# Estimates from a network trained on simulations for possibly hypothetical materials

Ga<sub>0.4375</sub>Al<sub>0.5625</sub>As/In<sub>0.125</sub>Ga<sub>0.875</sub>As<sub>0.6875</sub>Sb<sub>0.3125</sub> interface on a (001) AlAs<sub>0.8125</sub>Sb<sub>0.1875</sub> substrate by ML-HSE06 with spin–orbit coupling (remark: this method failed a lab check) → valence band lineup (Al<sub>0.5625</sub>Ga<sub>0.4375</sub>As measured from In<sub>0.125</sub>Ga<sub>0.875</sub>As<sub>0.6875</sub>Sb<sub>0.3125</sub>) -0.67 eV
Ge<sub>0.8125</sub>Si<sub>0.1875</sub>/Ge<sub>0.5</sub>Si<sub>0.5</sub> interface on a (001) Ge substrate by ML-HSE06 with spin–orbit coupling (remark: this method failed a lab check) → valence band lineup (Si<sub>0.1875</sub>Ge<sub>0.8125</sub> measured from Si<sub>0.5</sub>Ge<sub>0.5</sub>) 0.17 eV
Ga<sub>0.625</sub>Al<sub>0.375</sub>N/zinc oxide interface on a (0001) Al<sub>0.3125</sub>Ga<sub>0.6875</sub>N substrate by ML-HSE06 with spin–orbit coupling (remark: this method failed a lab check) → valence band lineup (Al<sub>0.375</sub>Ga<sub>0.625</sub>N measured from ZnO) -0.39 eV
Cd<sub>0.4375</sub>Mg<sub>0.5625</sub>S<sub>0.4375</sub>Se<sub>0.5625</sub>/In<sub>0.8125</sub>Al<sub>0.1875</sub>As<sub>0.125</sub>P<sub>0.875</sub> interface on a (001) InP substrate by ML-HSE06 with spin–orbit coupling (remark: this method failed a lab check) → valence band lineup (Cd<sub>0.4375</sub>Mg<sub>0.5625</sub>S<sub>0.4375</sub>Se<sub>0.5625</sub> measured from In<sub>0.8125</sub>Al<sub>0.1875</sub>As<sub>0.125</sub>P<sub>0.875</sub>) -1.07 eV
In<sub>0.5</sub>Al<sub>0.5</sub>As<sub>0.9375</sub>Sb<sub>0.0625</sub>/indium arsenide interface on a (001) InAs substrate by ML-HSE06 with spin–orbit coupling (remark: this method failed a lab check) → valence band lineup (In<sub>0.5</sub>Al<sub>0.5</sub>As<sub>0.9375</sub>Sb<sub>0.0625</sub> measured from InAs) -0.04 eV
In<sub>0.5</sub>Ga<sub>0.5</sub>As<sub>0.875</sub>P<sub>0.125</sub>/In<sub>0.8125</sub>Ga<sub>0.1875</sub>As<sub>0.6875</sub>P<sub>0.3125</sub> interface on a (001) GaAs substrate by ML-HSE06 with spin–orbit coupling (remark: this method failed a lab check) → valence band lineup (In<sub>0.5</sub>Ga<sub>0.5</sub>As<sub>0.875</sub>P<sub>0.125</sub> measured from In<sub>0.8125</sub>Ga<sub>0.1875</sub>As<sub>0.6875</sub>P<sub>0.3125</sub>) 0.00 eV
Ga<sub>0.6875</sub>Al<sub>0.3125</sub>As/Zn<sub>0.3125</sub>Mg<sub>0.6875</sub>S<sub>0.5</sub>Se<sub>0.5</sub> interface on a (001) InP substrate by ML-HSE06 with spin–orbit coupling (remark: this method failed a lab check) → valence band lineup (Al<sub>0.3125</sub>Ga<sub>0.6875</sub>As measured from Zn<sub>0.3125</sub>Mg<sub>0.6875</sub>S<sub>0.5</sub>Se<sub>0.5</sub>) 1.66 eV
In<sub>0.625</sub>Al<sub>0.25</sub>Ga<sub>0.125</sub>As/Ga<sub>0.5</sub>In<sub>0.5</sub>As interface on a (110) InP substrate by ML-HSE06 with spin–orbit coupling (remark: this method failed a lab check) → valence band lineup (In<sub>0.625</sub>Al<sub>0.25</sub>Ga<sub>0.125</sub>As measured from In<sub>0.5</sub>Ga<sub>0.5</sub>As) -0.09 eV
Al<sub>0.25</sub>In<sub>0.75</sub>P/Al<sub>0.5</sub>Ga<sub>0.5</sub>As<sub>0.75</sub>Sb<sub>0.25</sub> interface on a (001) In<sub>0.3125</sub>Ga<sub>0.6875</sub>As substrate by ML-HSE06 with spin–orbit coupling (remark: this method failed a lab check) → valence band lineup (In<sub>0.75</sub>Al<sub>0.25</sub>P measured from Al<sub>0.5</sub>Ga<sub>0.5</sub>As<sub>0.75</sub>Sb<sub>0.25</sub>) -0.61 eV
Ge<sub>0.9375</sub>Si<sub>0.0625</sub>/Ga<sub>0.9375</sub>Al<sub>0.0625</sub>As interface on a (001) Ge substrate by ML-HSE06 with spin–orbit coupling (remark: this method failed a lab check) → valence band lineup (Si<sub>0.0625</sub>Ge<sub>0.9375</sub> measured from Al<sub>0.0625</sub>Ga<sub>0.9375</sub>As) 0.55 eV
In<sub>0.8125</sub>Ga<sub>0.1875</sub>As<sub>0.75</sub>P<sub>0.25</sub>/GaSb<sub>0.9375</sub>As<sub>0.0625</sub> interface on a (001) Ge substrate by ML-HSE06 with spin–orbit coupling (remark: this method failed a lab check) → valence band lineup (In<sub>0.8125</sub>Ga<sub>0.1875</sub>As<sub>0.75</sub>P<sub>0.25</sub> measured from GaAs<sub>0.0625</sub>Sb<sub>0.9375</sub>) -0.89 eV
GaSb<sub>0.4375</sub>As<sub>0.5625</sub>/Ga<sub>0.6875</sub>Al<sub>0.3125</sub>Sb interface on a (001) Al<sub>0.0625</sub>Ga<sub>0.9375</sub>Sb substrate by ML-HSE06 with spin–orbit coupling (remark: this method failed a lab check) → valence band lineup (GaAs<sub>0.5625</sub>Sb<sub>0.4375</sub> measured from Al<sub>0.3125</sub>Ga<sub>0.6875</sub>Sb) 0.05 eV